Properties predicted by machine learning (not calculations):

crystal; method; remark; result
β-AlGaO3/β-(AlxGa1−x)2O3 (x = 0.375) interface on β-AlIn0.25Ga0.75O3(010); an ML model of a dielectric-dependent hybrid + spin-orbit coupling; this method failed a lab check; valence band offset Ev(β-AlGaO3) − Ev(β-Al0.75Ga1.25O3) -0.03 eV
SrZrxHf1−xO3 (x = 0.25)/SrxPb1−xHfO3 (x = 0.5) interface on CaTiS3(001); an ML model of a dielectric-dependent hybrid + spin-orbit coupling; this method failed a lab check; valence band offset Ev(SrZr0.25Hf0.75O3) − Ev(Sr0.5Pb0.5HfO3) -1.24 eV
SrTiO3/BiYO3 interface on PbHf0.75Sn0.25O3(001); an ML model of a dielectric-dependent hybrid + spin-orbit coupling; this method failed a lab check; valence band offset Ev(SrTiO3) − Ev(BiYO3) -0.56 eV
LaSc0.75Y0.25O3/Ba0.5Sr0.5Hf0.75Ti0.25O3 on SrZr0.5Sn0.5O3(001); an ML model of a dielectric-dependent hybrid + spin-orbit coupling; this method failed a lab check; valence band offset Ev(LaSc0.75Y0.25O3) − Ev(Ba0.5Sr0.5Hf0.75Ti0.25O3) 0.20 eV
β-(AlxGa1−x)2O3 (x = 0.375)/β-(AlxGa1−x)2O3 (x = 0.625) interface on β-Ga2O3(001); an ML model of a dielectric-dependent hybrid + spin-orbit coupling; this method failed a lab check; valence band offset Ev(β-Al0.75Ga1.25O3) − Ev(β-Al1.25Ga0.75O3) 0.14 eV
Ba0.5Pb0.5Ti0.75Ge0.25O3/YScxIn1−xO3 (x = 0.25) interface on LaAlO3(001); an ML model of a dielectric-dependent hybrid + spin-orbit coupling; this method failed a lab check; valence band offset Ev(Ba0.5Pb0.5Ti0.75Ge0.25O3) − Ev(YSc0.25In0.75O3) 0.91 eV
Ba0.5Pb0.5Hf0.25Ge0.75O3/NaSbO3 interface on PrScO3(001); an ML model of a dielectric-dependent hybrid + spin-orbit coupling; this method failed a lab check; valence band offset Ev(Ba0.5Pb0.5Hf0.25Ge0.75O3) − Ev(NaSbO3) 1.00 eV
La0.5Y0.5Al0.5In0.5O3/KxNa1−xTaO3 (x = 0.5) interface on NaNbO3(001); an ML model of a dielectric-dependent hybrid + spin-orbit coupling; this method failed a lab check; valence band offset Ev(La0.5Y0.5Al0.5In0.5O3) − Ev(K0.5Na0.5TaO3) 0.05 eV
KTaxSb1−xO3 (x = 0.5)/KTaO3 interface on PbZr0.75Sn0.25O3(001); an ML model of a dielectric-dependent hybrid + spin-orbit coupling; this method failed a lab check; valence band offset Ev(KTa0.5Sb0.5O3) − Ev(KTaO3) -0.29 eV
β-AlIn0.25Ga0.75O3/β-Al1.25In0.5Ga0.25O3 on β-Al0.5Ga1.5O3(−201); an ML model of a dielectric-dependent hybrid + spin-orbit coupling; this method failed a lab check; valence band offset Ev(β-AlIn0.25Ga0.75O3) − Ev(β-Al1.25In0.5Ga0.25O3) -0.18 eV
β-Al1.5In0.5O3/β-Ga2O3 on β-Al0.5In0.5GaO3(010); an ML model of a dielectric-dependent hybrid + spin-orbit coupling; this method failed a lab check; valence band offset Ev(β-Al1.5In0.5O3) − Ev(β-Ga2O3) -0.28 eV
β-Al0.75In0.5Ga0.75O3/β-(InxGa1−x)2O3 (x = 0.125) interface on β-Al1.5Ga0.5O3(−201); an ML model of a dielectric-dependent hybrid + spin-orbit coupling; this method failed a lab check; valence band offset Ev(β-Al0.75In0.5Ga0.75O3) − Ev(β-In0.25Ga1.75O3) 0.17 eV
PbSnO3/CaTiO3 interface on PbTiO3(001); an ML model of a dielectric-dependent hybrid + spin-orbit coupling; this method failed a lab check; valence band offset Ev(PbSnO3) − Ev(CaTiO3) 0.49 eV
β-Al1.5In0.25Ga0.25O3/β-AlxIn1−xGaO3 (x = 0.75) interface on β-AlGaO3(001); an ML model of a dielectric-dependent hybrid + spin-orbit coupling; this method failed a lab check; valence band offset Ev(β-Al1.5In0.25Ga0.25O3) − Ev(β-Al0.75In0.25GaO3) -0.27 eV
β-AlGaO3/β-Al1.5In0.25Ga0.25O3 on β-Al1.25In0.25Ga0.5O3(001); an ML model of a dielectric-dependent hybrid + spin-orbit coupling; this method failed a lab check; valence band offset Ev(β-AlGaO3) − Ev(β-Al1.5In0.25Ga0.25O3) 0.15 eV
LaGaO3/Ba0.5Pb0.5Hf0.25Ti0.75O3 interface on BaSn0.25Ti0.75O3(001); an ML model of a dielectric-dependent hybrid + spin-orbit coupling; this method failed a lab check; valence band offset Ev(LaGaO3) − Ev(Ba0.5Pb0.5Hf0.25Ti0.75O3) -0.64 eV
SrTiO3/YxBi1−xScO3 (x = 0.5) interface on PbTiO3(001); an ML model of a dielectric-dependent hybrid + spin-orbit coupling; this method failed a lab check; valence band offset Ev(SrTiO3) − Ev(Y0.5Bi0.5ScO3) -0.72 eV
β-(AlxGa1−x)2O3 (x = 0.625)/β-Al0.25In0.5Ga1.25O3 interface on β-Al0.5Ga1.5O3(001); an ML model of a dielectric-dependent hybrid + spin-orbit coupling; this method failed a lab check; valence band offset Ev(β-Al1.25Ga0.75O3) − Ev(β-Al0.25In0.5Ga1.25O3) -0.46 eV
β-Al0.5In0.25Ga1.25O3/β-AlInxGa1−xO3 (x = 0.25) interface on β-AlIn0.25Ga0.75O3(−201); an ML model of a dielectric-dependent hybrid + spin-orbit coupling; this method failed a lab check; valence band offset Ev(β-Al0.5In0.25Ga1.25O3) − Ev(β-AlIn0.25Ga0.75O3) 0.21 eV
SrxCa1−xSnO3 (x = 0.5)/BaHfxTi1−xO3 (x = 0.75) interface on LaAl0.5Ga0.5O3(001); an ML model of a dielectric-dependent hybrid + spin-orbit coupling; this method failed a lab check; valence band offset Ev(Sr0.5Ca0.5SnO3) − Ev(BaHf0.75Ti0.25O3) -0.56 eV
Sr0.5Ca0.5TiO3/SrZr0.5Sn0.5O3 on SrSnO3(001); an ML model of a dielectric-dependent hybrid + spin-orbit coupling; this method failed a lab check; valence band offset Ev(Sr0.5Ca0.5TiO3) − Ev(SrZr0.5Sn0.5O3) 1.00 eV
β-Al1.5In0.25Ga0.25O3/β-Al0.25In0.25Ga1.5O3 interface on β-Al1.25In0.5Ga0.25O3(−201); an ML model of a dielectric-dependent hybrid + spin-orbit coupling; this method failed a lab check; valence band offset Ev(β-Al1.5In0.25Ga0.25O3) − Ev(β-Al0.25In0.25Ga1.5O3) -0.31 eV
SrxPb1−xHfO3 (x = 0.5)/Ba0.5Sr0.5Zr0.75Sn0.25O3 interface on LaInO3(001); an ML model of a dielectric-dependent hybrid + spin-orbit coupling; this method failed a lab check; valence band offset Ev(Sr0.5Pb0.5HfO3) − Ev(Ba0.5Sr0.5Zr0.75Sn0.25O3) 1.22 eV
LaxBi1−xScO3 (x = 0.5)/KTaO3 interface on K0.5Na0.5Ta0.5Nb0.5O3(001); an ML model of a dielectric-dependent hybrid + spin-orbit coupling; this method failed a lab check; valence band offset Ev(La0.5Bi0.5ScO3) − Ev(KTaO3) 1.08 eV
BiGaO3/NaSbO3 interface on KTaO3(001); an ML model of a dielectric-dependent hybrid + spin-orbit coupling; this method failed a lab check; valence band offset Ev(BiGaO3) − Ev(NaSbO3) 1.46 eV
SrHfO3/LaGaO3 interface on LaScO3(001); an ML model of a dielectric-dependent hybrid + spin-orbit coupling; this method failed a lab check; valence band offset Ev(SrHfO3) − Ev(LaGaO3) -0.53 eV
Ba0.5Ca0.5Hf0.25Sn0.75O3/SrHfxSn1−xO3 (x = 0.25) interface on GdScO3(001); an ML model of a dielectric-dependent hybrid + spin-orbit coupling; this method failed a lab check; valence band offset Ev(Ba0.5Ca0.5Hf0.25Sn0.75O3) − Ev(SrHf0.25Sn0.75O3) -0.01 eV
KTaxSb1−xO3 (x = 0.5)/KNbO3 interface on LaGaO3(001); an ML model of a dielectric-dependent hybrid + spin-orbit coupling; this method failed a lab check; valence band offset Ev(KTa0.5Sb0.5O3) − Ev(KNbO3) -0.58 eV
β-AlxSc1−xGaO3 (x = 0.5)/β-Al0.25In0.25Ga1.5O3 interface on β-Al0.25Ga1.75O3(010); an ML model of a dielectric-dependent hybrid + spin-orbit coupling; this method failed a lab check; valence band offset Ev(β-Al0.5Sc0.5GaO3) − Ev(β-Al0.25In0.25Ga1.5O3) 0.09 eV
AgNbO3/BaSnO3 on LaScO3(001); an ML model of a dielectric-dependent hybrid + spin-orbit coupling; this method failed a lab check; valence band offset Ev(AgNbO3) − Ev(BaSnO3) 1.24 eV
KTaO3/SrSnO3 interface on YInO3(001); an ML model of a dielectric-dependent hybrid + spin-orbit coupling; this method failed a lab check; valence band offset Ev(KTaO3) − Ev(SrSnO3) 0.48 eV
β-Al0.25In0.25Ga1.5O3/β-Al1.5In0.5O3 on β-Ga2O3(001); an ML model of a dielectric-dependent hybrid + spin-orbit coupling; this method failed a lab check; valence band offset Ev(β-Al0.25In0.25Ga1.5O3) − Ev(β-Al1.5In0.5O3) 0.29 eV